Surrogate-model predictions

When Ag(100) on SiC₂N₄(100) is calculated with surrogate r2SCAN+rVV10 (remark: this method failed a lab check: work of separation), the work of separation is 0.81 J/m².
We ran surrogate r2SCAN+rVV10 on Cr₃Si(110) on HfS₃(001) (remark: this method failed a lab check: work of separation) and found that its work of separation is 3.17 J/m².